README: all listed values are machine-learned estimates of what the stated method would give and should not be cited as calculations or measurements. Some random noise has been added.

In the case of a pair of adjacent defects in germanium comprising Pd on a host lattice site and interstitial O, the pairing energy (isolated neutral defects minus neutral pair, positive if bound) from estimated HSE06 is 0.51 eV.
For the trap binding energy (last interstitial only, all species neutral, positive if trapped) of silicon containing the Mn_i defect attached to a vacancy with two In on neighbouring lattice sites, estimated HSE06 yields about 2.24 eV.
Within the estimated HSE06 approximation, the total association energy (energy released when the vacancy and all dopants come together, all species neutral) for a dopant-vacancy complex of composition In2SeV in germanium takes the value 4.1 eV.
Estimated HSE06 interstitial trapping energy (energy before capture minus energy after, neutral charge states throughout) for the Ag_i defect added to the vacancy-centred BV cluster in Ge (Fd-3m): 3.97 eV.
Estimated HSE06 | Co at an interstitial site bound to the dopant-decorated vacancy Te3V in germanium | trap binding energy (last interstitial only, all species neutral, positive if trapped) | 2.0 eV
